Values estimated by a neural network for known or invented materials (not simulated directly):

Crystal & Space group & Case & Method & Remark & Result \\
\hline
YZrF7 & P21 & - & ML-r²SCAN & - & electronic contribution to the dielectric constant from r2SCAN 2.22 \\
junction between Si0.125Ge0.875 and Si0.03125Ge0.96875 (substrate: Ge(110)) & - & - & ML-HSE06 + spin-orbit coupling & this method failed a lab check & valence band offset of Si0.125Ge0.875 with respect to Si0.03125Ge0.96875 -0.06 eV \\
LiBeN & P2_1/c, No. 14 & Cu_Be & ML-HSE & further charges may be stable & ε(+1/0) − E_v 0.40 eV \\
Rb2RhAgH6 & P-3m1, No. 164 & - & ML-r²SCANh & - & predicted band gap 3.47 eV \\